{"formula": "triclinic CdSn2F9 (cadmium tin fluoride)", "sg": "P1", "xc": "ML-r2SCAN meta-GGA", "energy of cohesion [eV atom⁻¹]": 3.8}
{"formula": "Ca2Hf2Zr2GaCu", "sg": "P-62m", "xc": "ML-r2SCAN meta-GGA", "mean acoustic wave velocity [km/s]": 2.6}
{"formula": "NiZn(SeO4)2", "sg": "P-1", "xc": "ML-r²SCAN+U shifted to the HSE06 gap", "birefringence at 589 nm": 0.07}
{"formula": "tetragonal K3AgO2 (potassium silver oxide)", "sg": "P-4m2", "xc": "ML-r2SCAN meta-GGA", "11 component of the elastic stiffness tensor in Voigt notation [GPa]": 56}
{"formula": "orthorhombic SnB3 (tin boride)", "sg": "Immm", "xc": "ML-r2SCAN meta-GGA", "vibrational free energy at 100 K [meV atom⁻¹]": 97}
{"formula": "orthorhombic RaGe2O4", "sg": "P212121", "xc": "ML-r2SCAN meta-GGA", "net spin moment [μ_B/atom]": 0.00}
{"formula": "scheelite-type CaSeO4", "case": "at 300 K", "xc": "ML-r2SCAN meta-GGA", "median group velocity of heat-carrying phonons [km/s]": 2.9}
{"formula": "tetragonal V3Te (vanadium telluride)", "sg": "I-42m", "xc": "ML-r2SCAN meta-GGA", "hyperbolic window width [eV]": 0.00}